Surrogate-model predictions

Within ML-estimated r2SCAN+rVV10, Ta3B2(110)/SrAu2O4(110) (remark: this method failed a lab check: work of separation) is found to have a separation work of 5.7 J m⁻².

Fm-3m HoN(100) on P-3m1 MgBr2(0001) was studied in ML-estimated r2SCAN+rVV10, where its separation work equals 0.3 J m⁻².

Within ML-estimated r2SCAN+rVV10, Ce(111) on Mo-terminated A15-type Mo3Si(001) (remark: this method has passed no lab check, and failed one on pairs that react) is found to have an ideal work of separation (W_sep) of 3.4 J m⁻².

HoTe(100)/AcH2(110) was studied in ML-estimated r2SCAN+rVV10, where its separation work equals 1 J m⁻².

Cu3Au(111) on TiO2(100) (rutile type) was studied in ML-estimated r2SCAN+rVV10 (remark: this method failed a lab check: a work of adhesion's change between two substrates), where its ideal work of separation (W_sep) equals 0.8 J m⁻².

MoP(10-10)/BeS(110) was studied in ML-estimated r2SCAN+rVV10 (remark: this method failed a lab check: work of separation), where its separation work equals 0.3 J m⁻².

Al3Sc(111) on rhenium trioxide-type ReO3(110) was studied in ML-estimated r2SCAN+rVV10 (remark: this method has passed no lab check, and failed one on pairs that react), where its ideal work of separation (W_sep) equals 2 J m⁻².

TiSi2(010) (Cmcm)/FeAs2(010) was studied in ML-estimated r2SCAN+rVV10 (remark: this method failed a lab check: work of separation), where its separation work equals 2.4 J m⁻².

P63/mmc Hf(0001) on I4/mcm Zr2Ni(211) was studied in ML-estimated r2SCAN+rVV10, where its separation work equals 3.7 J m⁻².

PrPt2(100)/VFeSb(100) was studied in ML-estimated r2SCAN+rVV10 (remark: this method failed a lab check: work of separation), where its separation work equals 3.3 J m⁻².

Within ML-estimated r2SCAN+rVV10, La(001) on Ta-terminated TaN(10−12) (tungsten carbide type) (remark: this method has passed no lab check, and failed one on pairs that react) is found to have an ideal work of separation (W_sep) of 2.7 J m⁻².

Within ML-estimated r2SCAN+rVV10, WB(001)/YB2(10-11) is found to have a separation work of 3.2 J m⁻².

Pm-3m LiTl(110) on F-43m TiNiSn(110) was studied in ML-estimated r2SCAN+rVV10 (remark: this method failed a lab check: work of separation), where its separation work equals 2 J m⁻².

Fm-3m BaF2(111) on F-43m ZnTe(111)A was studied in ML-estimated r2SCAN+rVV10, where its separation work equals 0.5 J m⁻².

Within ML-estimated r2SCAN+rVV10, Fd-3m ScNi2(100) on Pnma NaMgF3(101) (remark: this method failed a lab check: work of separation) is found to have a separation work of 1.1 J m⁻².

Within ML-estimated r2SCAN+rVV10, SrTl(111)/OsSb2(101) (remark: this method failed a lab check: work of separation) is found to have a separation work of 1.9 J m⁻².

Within ML-estimated r2SCAN+rVV10, CuPd(110) on X2 oxyorthosilicate-type Y2SiO5(001) (remark: this method failed a lab check: a work of adhesion's change between two substrates) is found to have an ideal work of separation (W_sep) of 1.1 J m⁻².

Within ML-estimated r2SCAN+rVV10, Cu3Sn(021)/Fe(100) is found to have a separation work of 3 J m⁻².

Zn(0001)/Sb2Te3(0001) was studied in ML-estimated r2SCAN+rVV10 (remark: this method failed a lab check: work of separation), where its separation work equals 0.5 J m⁻².

CeO2(111)/SnTe(111) was studied in ML-estimated r2SCAN+rVV10, where its separation work equals 0.5 J m⁻².

Cmcm VB(010) on Cmce LaOS(201) was studied in ML-estimated r2SCAN+rVV10 (remark: this method failed a lab check: work of separation), where its separation work equals 2.4 J m⁻².

Fm-3m ZrN(100) on R-3c Ni3C(10-14) was studied in ML-estimated r2SCAN+rVV10, where its separation work equals 3.4 J m⁻².

Within ML-estimated r2SCAN+rVV10, KBr(100)/ThSe2(001) is found to have a separation work of 0.5 J m⁻².

Within ML-estimated r2SCAN+rVV10, hexagonal CdSe(11-20)/MgSc2S4(110) is found to have a separation work of 0.6 J m⁻².